Estimates, from a fitted model

# ML-estimated band gap [eV]; ML-estimated Young's modulus [gigapascals]
Li5LaMg2Se6: 2.83 65
Ba4GeAu6SO18: 2.52 62
K2La2Sb2Te9: 0.72 32.3
SrNiS2: 0.53 73
Na2CaSnS4: 3.01 41.6
LiBi2.85La0.15Cl2O4: 3.18 64
CaNbSe3: 0.76 68
Li2SeMoO6: 4.09 56